Within ML-r²SCAN, CoSc6Si2 (P-62m) is found to have a figure of merit ρλ along the optimal transport axis of 16.3 ×10⁻¹⁶ Ω m². Within ML-r²SCAN, Al4 Hf3 Zn2 (C2/m, no. 12) is found to have a figure of merit ρλ along the optimal transport axis of 14.1 ×10⁻¹⁶ Ω m². Ag2 Ca5 La3 Zn15 (Cmcm, no. 63) was studied in ML-r²SCAN, where its figure of merit ρλ along the optimal transport axis equals 16.3 ×10⁻¹⁶ Ω m². Co1 P4 Y2 Zn1 (Amm2, no. 38) was studied in ML-r²SCAN, where its figure of merit ρλ along the optimal transport axis equals 14.2 ×10⁻¹⁶ Ω m². In1 V8 (Fmmm, no. 69) was studied in ML-r²SCAN, where its figure of merit ρλ along the optimal transport axis equals 12.4 ×10⁻¹⁶ Ω m². Hf2 Mn5 Pt5 W6 (P-3m1, no. 164) was studied in ML-r²SCAN, where its figure of merit ρλ along the optimal transport axis equals 20.2 ×10⁻¹⁶ Ω m². SrMgAg2Ga (Imm2) was studied in ML-r²SCAN, where its figure of merit ρλ along the optimal transport axis equals 11.2 ×10⁻¹⁶ Ω m². Ga1 Y2 Zr2 (Cmcm, no. 63) was studied in ML-r²SCAN, where its figure of merit ρλ along the optimal transport axis equals 16.5 ×10⁻¹⁶ Ω m². Ca2Zn6Cu5Ge16Rh15 (P4/mmm) was studied in ML-r²SCAN, where its figure of merit ρλ along the optimal transport axis equals 19.6 ×10⁻¹⁶ Ω m². Ba2 Ga1 Ge3 (Fmmm, no. 69) was studied in ML-r²SCAN, where its figure of merit ρλ along the optimal transport axis equals 14.8 ×10⁻¹⁶ Ω m². Within ML-r²SCAN, Al1 B4 Hf1 (Immm, no. 71) is found to have a figure of merit ρλ along the optimal transport axis of 10.8 ×10⁻¹⁶ Ω m². CaAu2 (P-3m1) was studied in ML-r²SCAN, where its figure of merit ρλ along the optimal transport axis equals 13.4 ×10⁻¹⁶ Ω m². VTi9Zn2 (P4/mmm) was studied in ML-r²SCAN, where its figure of merit ρλ along the optimal transport axis equals 19.9 ×10⁻¹⁶ Ω m². CoPdGa2 (P4/mmm) was studied in ML-r²SCAN, where its figure of merit ρλ along the optimal transport axis equals 9.9 ×10⁻¹⁶ Ω m². Within ML-r²SCAN, O3 Pt4 Zn2 (C2/m, no. 12) is found to have a figure of merit ρλ along the optimal transport axis of 14.3 ×10⁻¹⁶ Ω m². Within ML-r²SCAN, Ag2 Ge3 (C2/m, no. 12) is found to have a figure of merit ρλ along the optimal transport axis of 15.0 ×10⁻¹⁶ Ω m². In2 Ru1 Sc3 Sn3 (P-62m, no. 189) was studied in ML-r²SCAN, where its figure of merit ρλ along the optimal transport axis equals 28.3 ×10⁻¹⁶ Ω m². Within ML-r²SCAN, TaRu3Ga2 (Cmmm) is found to have a figure of merit ρλ along the optimal transport axis of 14.4 ×10⁻¹⁶ Ω m². Within ML-r²SCAN, Mn3FeN3 (P63/mmc) is found to have a figure of merit ρλ along the optimal transport axis of 25.8 ×10⁻¹⁶ Ω m². Within ML-r²SCAN, Pd1 V1 Y1 Zn1 (R3m, no. 160) is found to have a figure of merit ρλ along the optimal transport axis of 18.7 ×10⁻¹⁶ Ω m². Within ML-r²SCAN, Ni15Cu4Sn (P4/mmm) is found to have a figure of merit ρλ along the optimal transport axis of 9.0 ×10⁻¹⁶ Ω m². Mg7Si3SbRh5 (Pm) was studied in ML-r²SCAN, where its figure of merit ρλ along the optimal transport axis equals 14.2 ×10⁻¹⁶ Ω m². Within ML-r²SCAN, Au1 C6 Hf2 Sn1 Zr10 (P-6m2, no. 187) is found to have a figure of merit ρλ along the optimal transport axis of 16.0 ×10⁻¹⁶ Ω m². Within ML-r2SCAN+rVV10, BaZnPbSb (I4/mmm) is found to have a figure of merit ρλ along the optimal transport axis of 18.2 ×10⁻¹⁶ Ω m². Sr2MgAl2 (Immm) was studied in ML-r²SCAN, where its figure of merit ρλ along the optimal transport axis equals 15.1 ×10⁻¹⁶ Ω m². Cu1 Ga2 Mn1 Pt2 Zr2 (P-4m2, no. 115) was studied in ML-r²SCAN, where its figure of merit ρλ along the optimal transport axis equals 24.1 ×10⁻¹⁶ Ω m². Within ML-r²SCAN, YInPb (P63mc) is found to have a figure of merit ρλ along the optimal transport axis of 73 ×10⁻¹⁶ Ω m². Mn1 Nb6 Rh1 (Amm2, no. 38) was studied in ML-r²SCAN, where its figure of merit ρλ along the optimal transport axis equals 9.9 ×10⁻¹⁶ Ω m². Zr2RhPtGa2 (P-6m2) was studied in ML-r²SCAN, where its figure of merit ρλ along the optimal transport axis equals 10.0 ×10⁻¹⁶ Ω m². Within ML-r²SCAN, Ni2 Pt1 Si1 (Pmc21, no. 26) is found to have a figure of merit ρλ along the optimal transport axis of 13.8 ×10⁻¹⁶ Ω m². Al4 Ba3 In4 Ni2 (P-31m, no. 162) was studied in ML-r²SCAN, where its figure of merit ρλ along the optimal transport axis equals 21.7 ×10⁻¹⁶ Ω m². LaNi2GeN (P4/nmm) was studied in ML-r²SCAN, where its figure of merit ρλ along the optimal transport axis equals 11.4 ×10⁻¹⁶ Ω m².